Machine-learning estimates, not calculations

A-type lanthanum oxide, iron in an interstitial position paired with antimony substituting for lanthanum by ML-HSE06 hybrid DFT (remark: shallow levels aren't counted) → (0/2−) transition level below the conduction band 1.18 eV
corundum alumina (space group R$\bar{3}$c), copper interstitial migration, charge state 0 by ML-estimated HSE06 hybrid DFT → migration barrier 1.44 eV
rutile TiO2 (space group P42/mnm), Lu on Ti's site next to interstitial Be by ML-estimated HSE06 hybrid DFT → pairing energy for ($\mathrm{Lu_{Ti}}$-$\mathrm{Be_{i}}$)$^{0}$ formed from $\mathrm{Lu_{Ti}}^{-}$ + $\mathrm{Be_{i}}^{+}$ (> 0 is attractive) 0.06 eV
4H-silicon carbide, magnesium substituting for carbon paired with beryllium substituting for silicon by ML-estimated HSE06 hybrid DFT (remark: shallow levels aren't counted) → (−/2−) double acceptor level above the valence band 2.16 eV
zinc blende indium phosphide (space group F$\bar{4}$3m), hydrogen interstitial migration, charge state -1 by ML-r2SCAN meta-GGA → migration barrier 1.09 eV
β-gallium oxide, oxygen self-interstitial paired with manganese substituting for gallium by surrogate HSE06 hybrid DFT (remark: shallow levels aren't counted) → (0/−) acceptor level above the valence band 2.8 eV
InGaZnO$_4$ (IGZO) (space group P2/m), sodium in an interstitial position paired with lithium substituting for indium, chemically ordered alloy by surrogate HSE06 hybrid DFT → pairing energy for neutral defects (> 0 is attractive) 3.24 eV
orthorhombic nickel monosilicide (space group Pnma), migration of the $\mathrm{Ti_{Si}}$–$\mathrm{Vac_{Si}}$ pair by estimated r2SCAN meta-GGA → migration barrier 1.68 eV
wurtzite gallium nitride (space group P6$_3$mc), nitrogen self-interstitial paired with the gallium self-interstitial by ML-HSE06 hybrid DFT (remark: shallow levels aren't counted) → (3+/2+) triple donor level below the conduction band 2.86 eV
zinc blende Si$_{0.5}$Ge$_{0.5}$, bromine substituting for silicon paired with boron substituting for germanium, chemically ordered alloy by estimated HSE06 hybrid DFT → pairing energy for neutral defects (> 0 is attractive) 1.44 eV
diamond cubic silicon, iron in an interstitial position paired with carbon in an interstitial position by ML-predicted HSE06 hybrid DFT → pairing energy for n-type limit, E$_F$ = E$_c$ (> 0 is attractive) 1.47 eV
zinc-blende ZnSe (space group F-43m), F on Se's site next to interstitial C by ML-HSE06 hybrid DFT → pairing energy for ($\mathrm{F_{Se}}$-$\mathrm{C_{i}}$)$^{2+}$ formed from $\mathrm{F_{Se}}^{+}$ + $\mathrm{C_{i}}^{+}$ (> 0 is attractive) 0.58 eV
HfZrO4 (space group Pc), La on Hf's site next to a vacancy of Hf, an ordered alloy by surrogate HSE06 hybrid DFT → pairing energy for ($\mathrm{La_{Hf}}$-$\mathrm{Vac_{Hf}}$)$^{3-}$ formed from $\mathrm{La_{Hf}}^{-}$ + $\mathrm{Vac_{Hf}}^{2-}$ (> 0 is attractive) 0.51 eV
MgO (magnesium oxide) (space group Fm$\bar{3}$m), carbon in an interstitial position paired with yttrium substituting for magnesium by surrogate HSE06 hybrid DFT → pairing energy for ($\mathrm{Y_{Mg}}$-$\mathrm{C_{i}}$)$^{+}$ formed from $\mathrm{Y_{Mg}}^{+}$ + $\mathrm{C_{i}}^{0}$ (> 0 is attractive) 0.35 eV
diamond-cubic Ge (space group Fd-3m), S on Ge's site next to Zn on Ge's site by estimated HSE06 hybrid DFT → pairing energy for ($\mathrm{S_{Ge}}$-$\mathrm{Zn_{Ge}}$)$^{0}$ formed from $\mathrm{S_{Ge}}^{2+}$ + $\mathrm{Zn_{Ge}}^{2-}$ (> 0 is attractive) 1.73 eV
2H-molybdenum disulfide, sulfur vacancy defect paired with zinc substituting for molybdenum by ML-estimated HSE06 hybrid DFT (remark: shallow levels aren't counted) → (−/2−) double acceptor level above the valence band 0.96 eV
tungstenite (tungsten disulfide) (space group P6$_3$/mmc), tantalum substituting for tungsten paired with silicon substituting for tungsten by estimated HSE06 hybrid DFT → pairing energy for ($\mathrm{Si_{W}}$-$\mathrm{Ta_{W}}$)$^{3-}$ formed from $\mathrm{Si_{W}}^{2-}$ + $\mathrm{Ta_{W}}^{-}$ (> 0 is attractive) -1.01 eV
beta-silicon nitride, antimony substituting for silicon paired with potassium substituting for silicon by estimated HSE06 hybrid DFT → pairing energy for ($\mathrm{K_{Si}}$-$\mathrm{Sb_{Si}}$)$^{2-}$ formed from $\mathrm{K_{Si}}^{3-}$ + $\mathrm{Sb_{Si}}^{+}$ (> 0 is attractive) 1.77 eV
wurtzite AlN (space group P63mc), interstitial H next to interstitial N by ML-HSE06 hybrid DFT → pairing energy for ($\mathrm{H_{i}}$-$\mathrm{N_{i}}$)$^{2-}$ formed from $\mathrm{H_{i}}^{-}$ + $\mathrm{N_{i}}^{-}$ (> 0 is attractive) 0.43 eV
C (space group Fd-3m), interstitial C next to interstitial Mn by estimated HSE06 hybrid DFT → pairing energy for ($\mathrm{C_{i}}$-$\mathrm{Mn_{i}}$)$^{2+}$ formed from $\mathrm{C_{i}}^{0}$ + $\mathrm{Mn_{i}}^{2+}$ (> 0 is attractive) 3.57 eV
rutile tin dioxide (space group P4$_2$/mnm), vanadium in an interstitial position paired with sulfur substituting for oxygen by ML-estimated HSE06 hybrid DFT (remark: shallow levels aren't counted) → (+/0) donor level above the valence band 2.74 eV
zinc-blende GaAs (space group F-43m), Se on As's site next to Si on Ga's site by estimated HSE06 hybrid DFT → pairing energy for neutral defects (> 0 is attractive) -0.1 eV
tetragonal tin monoxide, tantalum substituting for tin paired with niobium substituting for tin by estimated HSE06 hybrid DFT → pairing energy for neutral defects (> 0 is attractive) -0.21 eV
GeO2 (space group P42/mnm), C migration by the interstitial mechanism, rutile, charge 0 by surrogate r2SCAN meta-GGA → migration barrier 1.69 eV
bixbyite indium oxide, beryllium in an interstitial position paired with magnesium substituting for indium by surrogate HSE06 hybrid DFT → pairing energy for E$_F$ = E$_v$ + E$_g$/2 (> 0 is attractive) 1.3 eV
CuAu-I ordered In$_{0.5}$Ga$_{0.5}$As, sulfur substituting for arsenic paired with manganese substituting for gallium, chemically ordered alloy by surrogate HSE06 hybrid DFT → pairing energy for neutral defects (> 0 is attractive) 1.1 eV
monoclinic zirconia, hydrogen in an interstitial position paired with arsenic substituting for zirconium by ML-HSE06 hybrid DFT (remark: shallow levels aren't counted) → (0/2−) transition level above the valence band 4.08 eV
alpha-quartz silica, silicon self-interstitial paired with nitrogen substituting for oxygen by ML-predicted HSE06 hybrid DFT → pairing energy for neutral defects (> 0 is attractive) 3.28 eV
zinc blende boron arsenide (space group F$\bar{4}$3m), migration of the $\mathrm{Ge_{B}}$–$\mathrm{Vac_{B}}$ pair, charge state 0 by ML-estimated r2SCAN meta-GGA → migration barrier 3.89 eV
baddeleyite-type hafnium oxide, tungsten substituting for hafnium paired with arsenic substituting for oxygen by surrogate HSE06 hybrid DFT → pairing energy for ($\mathrm{As_{O}}$-$\mathrm{W_{Hf}}$)$^{7+}$ formed from $\mathrm{As_{O}}^{5+}$ + $\mathrm{W_{Hf}}^{2+}$ (> 0 is attractive) -1.49 eV
cubic yttrium oxide (space group Ia$\bar{3}$), silicon substituting for yttrium paired with iodine substituting for oxygen by ML-estimated HSE06 hybrid DFT → pairing energy for ($\mathrm{I_{O}}$-$\mathrm{Si_{Y}}$)$^{2+}$ formed from $\mathrm{I_{O}}^{+}$ + $\mathrm{Si_{Y}}^{+}$ (> 0 is attractive) 1.12 eV
cuprite cuprous oxide (space group Pn$\bar{3}$m), manganese interstitial migration, charge state +1 by ML-HSE06 hybrid DFT → migration barrier 0.63 eV